Estimates, from a fitted model

# ML-estimated stiffness coefficient C12 [GPa]; ML-estimated volume per atom [Å³]; ML-estimated heat conductivity [W/(m K)]; ML-estimated Debye temperature [K]
KCs₃I₄, 6.8 47 0.79 123
BaF₁₄GaMg₃Tl₃, 38.1 14.7 1.00 283
Ti₀.₁Ni₁.₉ (Pm3̄m), 151 11.1 57 466
Fe₀.₇Mn₀.₃Se, 32.3 21 3.42 198
Si₀.₀₁Ge₀.₉₉S₂ (P6₃/mmc), 9.4 24 5.1 228
Fe₀.₈₇Co₀.₁₃, 135 11.8 71 445
YB₅.₇₈₂Pr₀.₁₁₈, 29.0 10.1 45.5 698
Ga₀.₉₈Al₀.₀₂F₃, 13.1 11.7 8.0 451
Nb₀.₈₄₀₇Ti₀.₀₄₄₃B₂, 114 9.0 78 871
CdZr₂Er₂SeS₇, 44.8 23 1.11 263
CP (Fm3̄m), 73 10.5 122 804
TiBr5, 4.73 35 0.78 109
Hg₂Er₃I₁₃, 8.5 41 0.444 101
DyP₁₂, 23.0 19.8 3.47 363
Ba3Lu2Ti3O12, 99 13.6 1.77 419
Fe₀.₂₈Co₀.₇₂, 154 11.4 107 443